Estimated by a model fitted to DFT

film of face-centered cubic Pt(111) on wurtzite CuI(10-10) by ML-predicted r2SCAN+rVV10 (remark: this method failed a lab check: work of separation) => interface separation energy 1.49 J/m^2
film of cubic LiZn(111) on orthorhombic IrSi(011) by ML-predicted r2SCAN+rVV10 => interface separation energy 2.31 J/m^2
film of cubic Y2O3(110) on cubic Cu3VS4(110) by ML-predicted r2SCAN+rVV10 => interface separation energy 1.06 J/m^2
film of tetragonal TiAl3(112) on trigonal SiO2(10-10) by ML-predicted r2SCAN+rVV10 (remark: this method failed a lab check: work of separation) => interface separation energy 2.89 J/m^2